formula & space group & case & functional & remark & result \\
\hline
EuWF5 & C2/c & - & ML-HSE06 & - & predicted band gap 1.13 eV \\
GaInPd$_{2}$ & P6$_{3}$/mmc & neutral vacancy on the In sublattice, In-rich & ML-r²SCAN & - & formation energy 2.32 eV \\
NbRhO$_{4}$ & P2/c & vacancy on the O sublattice & ML-DD-RSH-CAM & further charges may be stable & transition level above valence band (0/-1) 2.16 eV \\
MgIr$_{2}$ contact to Ge(100) & - & - & ML-r²SCAN & - & interface energy 0.41 J/m² \\
Mg2TaZn15Ga2Mo & P-4m2 & - & ML-r²SCAN & - & plasma frequency 3.60 eV \\
largely disordered Hf$_{3}$Ni–a-HfSiO$_{4}$ interface & - & - & ML-r²SCAN & a learned potential made the glass; this method failed a lab check & effective work function 3.88 eV \\
HgTi$_{3}$N (010) surface & Cmcm & - & ML-r²SCAN & - & work function 4.30 eV \\
K$_{2}$Fr$_{3}$H$_{5}$ & C2/m & - & ML-r²SCAN & - & mean lattice thermal conductivity with one isotope of each element at 300 K by the Boltzmann equation in r2SCAN 0.92 W/(m K) \\
Ba & P6$_{3}$/mmc & Ti in dilute solid solution & ML-r²SCAN & - & heat of solution from its element 1.32 eV \\
C5H16ClN2O4PPd & P-1 & O vacancy & ML-r²SCAN with HSE06 band edges & further charges may be stable & transition level above valence band (0/-1) 3.95 eV \\
YbCu3Fe4O12 & P2/c & - & ML-r²SCAN & - & predicted band gap 0.13 eV \\
Cs$_{4}$MgFeNa$_{2}$ & I$\bar{4}$2m & - & ML-r²SCAN & without LO-TO splitting & highest zone-center phonon 262 cm⁻¹ \\
SiP2SeF2 & P-1 & - & ML-r²SCAN+rVV10 & - & formation energy -1.44 eV per atom \\
amorphous As-Sb-Te-Ge (21 at.% Sb, 9 at.% Te and 8 at.% Ge, balance As) & - & - & ML-r²SCAN+rVV10 & a learned potential made the glass & formation energy 0.09 eV/atom \\
KPbVO4 & P-4m2 & - & ML-r²SCAN & - & predicted band gap 3.59 eV \\
amorphous Ga-Si-O (cation ratio Ga:Si = 90:10) & - & - & ML-r²SCAN with HSE06's shift & a learned potential made the glass; this method failed a lab check & predicted Tauc gap 3.55 eV \\